Machine-learning estimates, not calculations

ML-predicted r2SCAN+rVV10 predicts that a film of dicobalt boride (110) (I4/mcm) on SrIn2P2(0001) (P63/mmc) (remark: this method failed a lab check: work of separation) has a work of separation of 3.55 J/m².
ML-predicted r2SCAN+rVV10 predicts that Pm-3m CoGa(110) on Pm-3m Ca3SnO(110) (remark: this method failed a lab check: work of separation) has a work of separation of 1.36 J/m².
ML-predicted r2SCAN+rVV10 predicts that a film of zirconia(100) (P42/nmc) on bismuth oxybromide (001) (P4/nmm) has a work of separation of 0.31 J/m².
ML-predicted r2SCAN+rVV10 gives a film of SrCuAs(0001) (P63/mmc) on aluminum antimonide (111)A (F-43m) a work of separation of 1.19 J/m².
ML-predicted r2SCAN+rVV10 gives a film of Ni3Ge(110) (Pm-3m) on zirconia(110) (Fm-3m) (remark: this method failed a lab check: work of separation) a work of separation of 2.87 J/m².
ML-predicted r2SCAN+rVV10 gives Pm-3m LaPb3(111) on P63/mmc Co(0001) a work of separation of 2.5 J/m².
ML-predicted r2SCAN+rVV10 gives a film of ruthenium(10-10) (P63/mmc) on CaSnF6(01-12) (R-3) (remark: this method failed a lab check: work of separation) a work of separation of 0.73 J/m².
ML-predicted r2SCAN+rVV10 predicts that P-3m1 CaCd2P2(0001) on I4/mmm Rb2HgO2(101) has a work of separation of 0.71 J/m².
ML-predicted r2SCAN+rVV10 gives a film of trinickel diselenide (10-11) (R32) on magnesium aluminate (100) (Fd-3m) (remark: this method failed a lab check: work of separation) a work of separation of 1.16 J/m².
ML-predicted r2SCAN+rVV10 gives R-3m CaCN2(01-12) on R-3 MnTiO3(0001) a work of separation of 0.93 J/m².
ML-predicted r2SCAN+rVV10 predicts that a film of LaPt2(110) (Fd-3m) on YRh2(110) (Fd-3m) has a work of separation of 4.08 J/m².
ML-predicted r2SCAN+rVV10 predicts that a film of MgAl2Se4(0001) (R-3m) on magnesium germanide (111) (Fm-3m) has a work of separation of 0.29 J/m².
ML-predicted r2SCAN+rVV10 predicts that a film of sodium(110) (Im-3m) on HfRu(111) (Pm-3m) has a work of separation of 1.48 J/m².
ML-predicted r2SCAN+rVV10 predicts that a film of hafnium oxide (001) (P42/nmc) on tin(IV) fluoride (001) (I4/mmm) has a work of separation of 0.39 J/m².
ML-predicted r2SCAN+rVV10 predicts that a film of chrome carbide (100) (Pnma) on lanthanum lutetium oxide (100) (Pnma) (remark: this method failed a lab check: work of separation) has a work of separation of 2.12 J/m².
ML-predicted r2SCAN+rVV10 gives a film of zirconium silicon sulfide (001) (P4/nmm) on silver copper sulfide (010) (Cmcm) (remark: this method failed a lab check: work of separation) a work of separation of 0.6 J/m².
ML-predicted r2SCAN+rVV10 predicts that a film of platinum manganese (001) (P4/mmm) on zinc telluride (100) (F-43m) (remark: this method failed a lab check: work of separation) has a work of separation of 1.6 J/m².
ML-predicted r2SCAN+rVV10 gives a film of RbNdO2(0001) (R-3m) on beryllium fluoride (01-11) (P3121) a work of separation of 0.46 J/m².
ML-predicted r2SCAN+rVV10 predicts that a film of calcium(100) (Fm-3m) on ZrW2(100) (Fd-3m) has a work of separation of 2.52 J/m².
ML-predicted r2SCAN+rVV10 gives a film of titanium(10-10) (P63/mmc) on magnesium tungstate (010) (P2/c) (remark: this method failed a lab check: work of separation) a work of separation of 2.81 J/m².
ML-predicted r2SCAN+rVV10 gives a film of zirconium ditelluride (0001) (P-3m1) on Mg2NF(001) (I41/amd) (remark: this method failed a lab check: work of separation) a work of separation of 0.42 J/m².
ML-predicted r2SCAN+rVV10 predicts that P63/mmc Os(10-11) on Cmce CoGe2(201) has a work of separation of 4.1 J/m².
ML-predicted r2SCAN+rVV10 gives P63/mmc TaS2(0001) on P63/mmc C(0001) a work of separation of 0.39 J/m².
ML-predicted r2SCAN+rVV10 predicts that Pm-3m LaZn(110) on Fd-3m YIr2(110) has a work of separation of 3.67 J/m².
ML-predicted r2SCAN+rVV10 predicts that a film of cadmium selenide (0001)B (P63mc) on Mg4Ta2O9(0001) (P-3c1) has a work of separation of 0.74 J/m².
ML-predicted r2SCAN+rVV10 predicts that P63/mmc Nb4AlC3(0001) on Fm-3m TiN(100) has a work of separation of 2.63 J/m².
ML-predicted r2SCAN+rVV10 predicts that a film of MnPd(001) (P4/mmm) on tungsten disulfide (0001) (P63/mmc) (remark: this method failed a lab check: work of separation) has a work of separation of 1.11 J/m².
ML-predicted r2SCAN+rVV10 predicts that a film of Pd3Sn(100) (Pm-3m) on niobium(111) (Im-3m) has a work of separation of 4.4 J/m².
ML-predicted r2SCAN+rVV10 predicts that a film of Ni3Ge(111) (Pm-3m) on zirconia(001) (P42/nmc) (remark: this method failed a lab check: work of separation) has a work of separation of 1.14 J/m².
ML-predicted r2SCAN+rVV10 gives the interface between potassium(110) and tantalum nitride (001) (rock salt type) (remark: this method has passed no lab check, and failed one on pairs that react) a work of separation of 0.68 J/m².
ML-predicted r2SCAN+rVV10 gives Fd-3m ZrMo2(111) on R-3 La4Ti3O12(0001) (remark: this method failed a lab check: work of separation) a work of separation of 2.52 J/m².
ML-predicted r2SCAN+rVV10 predicts that Pm-3m Ni3Si(110) on I4/mcm Hf2Ge(112) has a work of separation of 4.4 J/m².